# Predictions of a model fitted to DFT for possibly hypothetical materials (not calculations)

When LiTiO2Cl (P2_1/m) is calculated with ML-r²SCAN+rVV10, the predicted band gap is 3.2 eV. We ran ML-r²SCAN on Al2O3 with a CaIn metal gate, interfacial oxygen 2 nm⁻² (remark: a learned potential made the glass) and found that its unrelaxed work of separation is 2.5 J/m². We ran ML-r²SCAN+rVV10 on amorphous As44Si14Te42 (remark: a learned potential made the glass) and found that its Young's modulus is 21 GPa. We ran ML-r²SCAN on Zr5Si3Sb (P6_3/mcm) and found that its formation energy is -0.9 eV per atom. We ran ML-HSE on Zn3MoTe4 (P-42m) and found that its predicted band gap is 0.2 eV. When K2Gd2YAgF12 (P-1) is calculated with ML-r²SCAN, the formation energy is -3.7 eV per atom. We ran ML-RPBE on the (0001) surface of NaYCu2P2 (P-3m1) and found that its adsorption energy of H by RPBE is 0.3 eV. When Ba9La2Hf12O36 (Cm) is calculated with ML-r²SCAN (remark: without LO-TO splitting), the highest zone-center phonon is 797 cm⁻¹. We ran ML-r²SCAN on LuBe13MoC5N5 (C2) and found that its formation energy is -0.7 eV per atom. We ran ML-r²SCAN with HSE06 band edges on the point defect v_{As} in HgZn2Si3As6 (C2) (at the chemical potential limit most favorable to the defect) (remark: further charges may be stable) and found that its formation energy with Fermi level in mid gap is 1.9 eV. When K2Co(H2P2O7)2·2H2O (P-1) is calculated with ML-r²SCAN, the shear modulus is 14 GPa. When ZrTa5C2 (C2) is calculated with ML-r²SCAN, the phonon-limited resistivity at 300 K is 47 μΩ cm. When amorphous K0.5Hf0.28Al0.22O1.14 is calculated with ML-r²SCAN+rVV10 (remark: a learned potential made the glass), the Young's modulus is 53 GPa. We ran ML-RPBE on the (112) surface of ZrInZn2 (I4/mmm) and found that its adsorption energy of H by RPBE is -0.3 eV. When CrP2Se6 (R3) is calculated with ML-r²SCAN+rVV10 (remark: without LO-TO splitting), the highest zone-center phonon is 478 cm⁻¹. We ran ML-r²SCAN+rVV10 on the (201) surface of Ba2ZnS3 (Pnma) and found that its ionization energy is 4.4 eV.